Output of a DFT surrogate for known or invented materials.

[ML-r2SCAN+rVV10] Tb2RhGe3 in P63/mmc, (10-12) surface: work function = 3.64 eV
[an ML model of a learned potential] a-TiSiTaOx (Ti:Si:Ta = 53:42:5): density = 3.34 g/cm³
[ML-r2SCAN with hybrid band edges] film of Nd0.8Sn0.2O1.6 on GaN (remark: a learned potential made the glass; this method failed a lab check; 4f levels left out): electron barrier = 0.73 eV
[ML-r2SCAN+rVV10] a-B–C–N (32 at.% B, 60 at.% C and 8 at.% N, density 2.968 g/cm³) (remark: a learned potential made the glass): Young's modulus = 548 GPa
[ML-r2SCAN with HSE06 band edges] Cu2MgSiTeS3 in Cm, V(Cu), in the growth that favours it most (remark: further charges may be stable): formation energy with Fermi level in mid gap = -0.07 eV
[ML-r2SCAN meta-GGA] In2AsP(001) with a MgEr overlayer: interface energy = -1.93 J/m²
[ML-r2SCAN meta-GGA] a-Nb-Zr-O-N (cation ratio Nb:Zr = 90:10, N/(N+O) = 0.71) (remark: a learned potential made the glass): static dielectric constant = 32.6
[ML-r2SCAN+rVV10 with HSE06 band edges] Ce(111)/wolframite-type ZnWO4(010): electron barrier = 0.40 eV